Surrogate-model predictions

formula  method  remark  result
cubic ScNi2 (111)/hexagonal Na3P (10-10)  ML-predicted r2SCAN+rVV10  this method failed a lab check: work of separation  work of separation (WoS) 1.79 J/m^2
tetragonal Mg2NF (001)/tetragonal Ba2CaWO6 (110)  ML-predicted r2SCAN+rVV10  -  work of separation (WoS) 2.27 J/m^2
cubic TbMg (110)/cubic ZrN (100)  ML-predicted r2SCAN+rVV10  -  work of separation (WoS) 1.93 J/m^2
monoclinic TaAs2 (20-1)/orthorhombic CdUO4 (010)  ML-predicted r2SCAN+rVV10  this method failed a lab check: work of separation  work of separation (WoS) 1.24 J/m^2
P63/mmc Sr(10-10) on P-3m1 SrMg2N2(0001)  ML-predicted r2SCAN+rVV10  this method failed a lab check: work of separation  work of separation (WoS) 0.59 J/m^2
cubic Ir2P (100)/cubic VRh3 (100)  ML-predicted r2SCAN+rVV10  -  work of separation (WoS) 7.49 J/m^2
I4/m Ti5Te4(110) on Fm-3m Xe(110)  ML-predicted r2SCAN+rVV10  this method failed a lab check: work of separation  work of separation (WoS) 0.16 J/m^2
TiN(001) on ScN(001) (rock salt structure)  ML-predicted r2SCAN+rVV10  this method failed its lab check  interfacial cleavage energy 0.86 J/m^2
tetragonal SnO (001)/orthorhombic BiCuS2 (001)  ML-predicted r2SCAN+rVV10  -  work of separation (WoS) 0.31 J/m^2
tetragonal MoO2 (100)/hexagonal Pt2Si3 (0001)  ML-predicted r2SCAN+rVV10  -  work of separation (WoS) 1.59 J/m^2
hexagonal Ti5Si3 (10-11)/orthorhombic ScGe (010)  ML-predicted r2SCAN+rVV10  -  work of separation (WoS) 2.7 J/m^2
tetragonal TaAs (103)/cubic C (100)  ML-predicted r2SCAN+rVV10  this method failed a lab check: work of separation  work of separation (WoS) 2.24 J/m^2
tetragonal NbRu (101)/cubic GaAs (110)  ML-predicted r2SCAN+rVV10  this method failed a lab check: work of separation  work of separation (WoS) 2.46 J/m^2
P-4m2 InGaAs2(100) [zincblende (110)] on Pnma SrSnO3(001)  ML-predicted r2SCAN+rVV10  -  work of separation (WoS) 1.39 J/m^2
cubic Ca2Ta2O7 (100)/tetragonal SrWO4 (112)  ML-predicted r2SCAN+rVV10  -  work of separation (WoS) 1.16 J/m^2
cubic ThN (100)/cubic PtIn2 (110)  ML-predicted r2SCAN+rVV10  -  work of separation (WoS) 2.02 J/m^2